Estimates for ideal, clean interfaces

[ML-r2SCAN+rVV10] film of hexagonal Nb2GaC(0001) on marcasite-type OsSb2(010) (remark: this method failed a lab check: work of separation): work of interfacial separation = 3.2 J/m2
[ML-r2SCAN+rVV10] Ce(001)/Al-terminated Ti2AlC(0001) (remark: this method has passed no lab check, and failed one on pairs that react): work of separation (WoS) = 2.4 J/m2
[ML-r2SCAN+rVV10] film of orthorhombic CuSe2(010) on tetragonal LiOH(001) (remark: this method failed a lab check: work of separation): work of interfacial separation = 0.2 J/m2
[ML-r2SCAN+rVV10] film of orthorhombic NiGe(011) on tetragonal Hf2Si(101): work of interfacial separation = 3.1 J/m2